# Machine-learning estimates

TaPd2 (Immm, #71) | ML-DFT-r2SCAN | electrical resistivity at 300 K 12.6 μΩ·cm
Sc3Ge2 (I-43m, #217) | ML-DFT-r2SCAN | electrical resistivity at 300 K 164 μΩ·cm
HfGa5 (I4/mcm, #140) | ML-DFT-r2SCAN | electrical resistivity at 300 K 25.7 μΩ·cm
CaZn5 (P6/mmm, #191) | ML-DFT-r2SCAN | electrical resistivity at 300 K 11.9 μΩ·cm
PtBa4Al (F-43m, #216) | ML-DFT-r2SCAN | electrical resistivity at 300 K 160 μΩ·cm
Sc3ZnAl3 (Cmcm, #63) | ML-DFT-r2SCAN | electrical resistivity at 300 K 52 μΩ·cm
NiTe (Im-3m, #229) | ML-DFT-r2SCAN | electrical resistivity at 300 K 24.5 μΩ·cm
HgNiIn (P-4m2, #115) | ML-DFT-r2SCAN | electrical resistivity at 300 K 11.4 μΩ·cm